Surrogate-model predictions for materials that may not exist.

Calculations on a-P0.63Zr0.2Si0.17O0.93N0.93 with ML-r2SCAN+rVV10 (remark: a learned potential made the glass) yield a formation energy of -1.83 eV/atom.
Calculations on Sn7Sc14La2Ba2Se33 in P-1 (at a temperature of 300 K) with ML-r2SCAN meta-GGA yield a κ_lat without phonon-isotope scattering of 0.74 W/mK.